These notes report only estimates from a machine-learned model of what the named methods would give, not calculations or measurements. Some random noise has been added.

In ML-predicted HSE06, the binding energy (drop in energy from two distant neutral defects to one neutral pair) associated with the P_O substitutional defect next to the O_i defect in quartz-type GeO2 is 2.5 eV.
For substitutional P on the O site immediately neighbouring Ge on the Sn sublattice in SnO, the neutral-state binding energy at the ML-predicted HSE06 level of theory is 0.48 eV.
Density functional theory with ML-predicted HSE06 puts the pair binding energy for an empty Si lattice site next to Li on the Si sublattice in ZrSiO4 (I41/amd) (remark: all defects neutral) at 3.3 eV.
If ML-predicted HSE06 is used for a complex of Hf at an interstitial site and the P-on-N substitution at nearest-neighbour separation in cubic BN, the resulting pair binding strength (energy by which the neutral pair lies below its separate neutral constituents) is 0.72 eV.
The ML-predicted HSE06 result for the complex binding energy (sum of the two neutral formation energies minus that of the neutral pair) of the B monovacancy adjacent to substitutional Nb on the B site in BAs (F-43m) is 2.6 eV.
In ML-predicted HSE06, the neutral-pair binding energy (positive when the pair is more stable than its separate neutral parts) associated with the 1NN complex of Al at a site normally held by Zr with a single N interstitial in ZrO2 is 1.4 eV.
We consider the nearest-neighbour pair of one Re atom in place of a host Hf atom and Na at a site normally held by Hf in polar orthorhombic HfO2 (remark: all defects neutral), for which the ML-predicted HSE06 binding energy is 2.8 eV.
System: the Se monovacancy and one Be atom in place of a host W atom side by side in WSe2 (P63/mmc) (remark: all defects neutral); functional: ML-predicted HSE06; binding energy: 1.4 eV.
According to ML-predicted HSE06, the binding energy for the first-neighbour pair formed by the V_Se defect and the As_Se substitutional defect in bulk 2H-WSe2 (remark: all defects neutral) equals 0.2 eV.
Going by ML-predicted HSE06, the binding energy (energy released when two neutral defects form a neutral pair) for a defect pair in zinc-blende InP with an extra Au atom between lattice sites next to Te occupying one P site should be 0.52 eV.
[ML-predicted HSE06] The binding energy (neutral pair relative to its separate neutral parts, positive if bound) for the nearest-neighbour configuration of the B interstitial and a single Ta interstitial in CdTe is 3.9 eV.
In the ML-predicted HSE06 description of the Se-on-Mo substitution immediately neighbouring an extra S atom on the monolayer in monolayer MoTe2, the defect-pair binding energy (all species neutral, positive for attraction) is 1.3 eV.
ML-predicted HSE06 neutral complex binding energy for the Mn interstitial directly beside Sc occupying one Y site in Y2O3 (Ia-3): 1.0 eV.
For the C_As substitutional defect with the F_i defect as its nearest neighbour in zinc-blende GaAs, ML-predicted HSE06 gives the defect binding energy (pair and separate parts all uncharged, positive means bound) as 0.6 eV.
ML-predicted HSE06 | one Br atom in place of a host C atom with the C interstitial as its nearest neighbour in 3C-SiC | binding energy (separated minus paired, all defects neutral) | about 1.17 eV
